To the reader: each result here is what a machine-learned model estimates the named functional would give, not a calculation or measurement. Some random noise has been added.

For Co occupying one Ga site immediately neighbouring an empty P lattice site in zinc-blende GaP (remark: all defects neutral), the surrogate HSE06 binding energy is 1.0 eV.
For the As_La substitutional defect in the first coordination shell of the Bi_La substitutional defect in La2O3 (P-3m1) (remark: all defects neutral), surrogate HSE06 gives the defect-defect binding energy as 0.95 eV.
The entry for one Mo atom in an interstitial position captured by the V_Cd defect in zinc-blende CdTe records the surrogate HSE06 pair binding strength (energy by which the neutral pair lies below its separate neutral constituents) as 3.1 eV.
The surrogate HSE06 data give the binding energy for the 1NN complex of a single S vacancy with the C interstitial in MoS2 (P63/mmc) (remark: all defects neutral) as about 2.7 eV.
